Machine-learning estimates, not calculations

Formula; System; Theory; Binding energy of the pair in charge state 0 [eV]
silicon; Te on Si's site next to interstitial Fe; surrogate HSE06; 0.43